# Estimates from a network trained on simulations (not first-principles results)

Ag1 Cd2 In1 S4 (space group I4̄), point defect Li_Cd
functional: an ML model of the study of a defect (r²SCAN, against HSE06's band edges)
remark: further charges may be stable
energy of formation of the defect with the Fermi energy at the gap centre, in the growth limit that favours it: 0.44 eV

Hf1 Se3 Sn1 (space group C2/m), point defect N_Se, in the growth environment that most promotes this defect
functional: ML-r²SCAN+rVV10 with HSE06 band edges
remark: further charges may be stable
defect formation energy with EF halfway between the VBM and CBM: 0.92 eV

hafnium oxide (HfO₂) (space group P2₁/c), point defect C_O, in the growth environment that most promotes this defect
functional: ML-r²SCAN with HSE06 band edges
remark: further charges may be stable
defect formation energy with EF halfway between the VBM and CBM: 3.95 eV

S4 Y2 Zn1 (space group Pnma), point defect Mg_Y, in the growth environment that most promotes this defect
functional: ML-r²SCAN with HSE06 band edges
remark: further charges may be stable
defect formation energy with EF halfway between the VBM and CBM: 0.19 eV

Cr1 Hf15 O32 (space group P1), point defect Va_Hf, in the growth environment that most promotes this defect
functional: ML-r²SCAN with HSE06 band edges
remark: further charges may be stable
defect formation energy with EF halfway between the VBM and CBM: 4.19 eV

Ba3 O9 Y4 (space group R3̄m), point defect Pt_Y, in the growth environment that most promotes this defect
functional: ML-r²SCAN with HSE06 band edges
remark: further charges may be stable
defect formation energy with EF halfway between the VBM and CBM: 1.55 eV

TiSi2-type RuAl₂, point defect Hᵢ, in the growth environment that most promotes this defect
functional: ML-r²SCAN with HSE06 band edges
remark: further charges may be stable
defect formation energy with EF halfway between the VBM and CBM: 1.80 eV

C4H6N6O (space group P-1), Zr on C's site
functional: an ML model of the study of a defect (r²SCAN, against HSE06's band edges, with one trapped carrier's self-interaction removed)
remark: further charges may be stable
energy of formation of the defect with the Fermi energy at the gap centre, in the growth limit that favours it: 3.28 eV